Approximate values: calculated results with some random noise added.

Approximate HSE06 with spin–orbit coupling | the In₀.₃₁₂₅Al₀.₆₈₇₅As₀.₂₅Sb₀.₇₅/InAs₀.₄₃₇₅P₀.₂₅Sb₀.₃₁₂₅ interface, pseudomorphic on GaSb(001) | valence band offset (In₀.₃₁₂₅Al₀.₆₈₇₅As₀.₂₅Sb₀.₇₅ relative to InAs₀.₄₃₇₅P₀.₂₅Sb₀.₃₁₂₅) | about -0.09 eV
Turning to B-site Si adjacent to B-site Be in h-BN (remark: Be_B–Si_B(-2) may not be converged), the approximate DFT-HSE06 metastable (-2/-1) defect level above the top of the valence band amounts to 4.7 eV.
Turning to a film of tetragonal Sr₄As₂O(001) on ferroelectric orthorhombic HfO₂(100), the approximate r²SCAN+rVV10 with HSE06 band edges conduction band offset (Sr₄As₂O relative to HfO₂) amounts to -1.25 eV.
Question: For Se in place of Ge or Si at the interface of Si on Si0.75Ge0.25(001) (0.83×10¹⁴ per cm²) (remark: the alloy is an ordered stand-in), what is the segregation energy E_seg from the Si₀.₇₅Ge₀.₂₅ interior in approximate DFT-r2SCAN? Answer: 0.0 eV.
What does approximate DFT-HSE06 give for the metastable (0/+1) defect level below the bottom of the conduction band of a vacancy on the P sublattice adjacent to P-site Se in zinc-blende InP (F4̄3m, #216) (remark: the host may rearrange around Se_P–v_P(0))? about 0.5 eV.
In the case of substitutional As adjacent to substitutional Al in diamond (C), the (0/+1) defect level below the bottom of the conduction band from approximate DFT-HSE06 is 4.31 eV.
With the approximate r²SCAN+rVV10 with HSE06 band edges functional, the valence band offset (phosphorene relative to HfSe₃) for HfSe3 on phosphorene (remark: this method failed a lab check: barrier for holes) works out to about 0.40 eV.
For trigonal TiS₂(0001) with an orthorhombic YSi(010) overlayer (remark: this method failed a lab check: a barrier's change between two metals on one substrate), we find the approximate r²SCAN+rVV10 with HSE06 band edges p-type barrier height to be about 0.00 eV.
Within the approximate r²SCAN+rVV10 with HSE06 band edges approximation, the valence band offset (Mo₀.₇₅W₀.₂₅Se₂ relative to PtSSe) for the 2D heterostructure PtSSe/MoₓW₁₋ₓSe₂ (x = 0.75) (remark: this method failed a lab check: barrier for holes) takes the value 0.36 eV.
Result for interstitial O adjacent to La-site Zr in hexagonal La₂O₃, approximate DFT-HSE06 level, (-1/+1) defect level below the bottom of the conduction band: about 3.33 eV.
The approximate DFT-r2SCAN value of the Em (3D) for Auᵢ migration in BN (F4̄3m, #216, zinc-blende, 1- charge state) is about 5.46 eV.
If you need the binding energy Eb for B_C⁺¹ + Fᵢ⁺¹ + 2 h⁺ → (B_C-Fᵢ)⁺⁴ (positive = bound) for a F interstitial adjacent to C-site B in 4H-SiC (remark: B_C–F_i(+4) may not be converged), approximate DFT-HSE06 gives 2.9 eV.
Property: conduction band offset (FeP₂ relative to ZnAs); system: a film of orthorhombic FeP₂(001) on CdSb-type ZnAs(001); approximate r²SCAN+rVV10 with HSE06 band edges value: 0.1 eV.
The binding energy Eb for S_O⁰ + W_Hf⁺² → (S_O-W_Hf)⁺² (positive = bound) that approximate PBE0 assigns to Hf-site W adjacent to O-site S in baddeleyite-type HfO₂ (remark: a level of S_O–W_Hf may be missing) is 0.5 eV.
Based on approximate DFT-HSE06, the (-2/0) defect level above the top of the valence band for a H interstitial adjacent to Sc-site Si in cubic Sc₂O₃ is estimated at 5.26 eV.
Evaluating the (0 0 1) in-plane migration barrier for migration of the F_O–V_O pair in La₂O₃ (P3̄m1, #164, hexagonal, 1+ charge state) (remark: At the highest saddle the closed shell isn't the lowest electronic state; In r2SCAN a state with 2 unpaired electrons is lower at the lowest form or the saddle, and no path was calculated in it) with approximate DFT-HSE06 gives about 2.14 eV.
The value we adopt for the approximate DFT-HSE06 relative energy (Ga site in bulk-like In₀.₅Ga₀.₅P vs. main interface site) of Cd incorporated on Ga or In sites at the In₀.₅Ga₀.₅P/GaAs(001) heterojunction interface (sheet concentration of 1.56×10¹⁴ atoms/cm²) is 0.2 eV.
